formula  space group  case  functional  remark  result
Zn(0001) on Li2O(110) (antifluorite structure)  -  -  ML-r²SCAN+rVV10 with HSE06 band edges  -  electron barrier 3.31 eV
PdBi₂–1L PtTe₂ interface  -  -  ML-r²SCAN+rVV10 with HSE06 band edges  this method failed a lab check  electron barrier 0.54 eV
tetragonal Y₂NiPd₃Ge₄  P4̄m2  -  ML-r²SCAN  -  shear modulus 31.9 GPa
Mo (110) on KNdTe₂ (0001)  -  -  ML-r²SCAN+rVV10 with HSE06 band edges  this method failed a lab check; 4f levels left out  electron barrier 1.75 eV
tetragonal Pt₅ZnBi  P4/mmm  -  ML-r²SCAN  -  plasma frequency 4.45 eV
ZnSe (110) covered by SrCl₂ (110)  -  -  ML-r²SCAN+rVV10  this method failed a lab check  work of separation 0.45 J/m²
tetragonal Ti₃NbIn₂  I4/m  -  ML-r²SCAN  -  formation energy -0.18 eV per atom
tetragonal SrP₂  P4₃2₁2  N atom occupying a P lattice site  ML-r²SCAN with HSE06 band edges  further charges may be stable  transition level above valence band (0/-1) 1.69 eV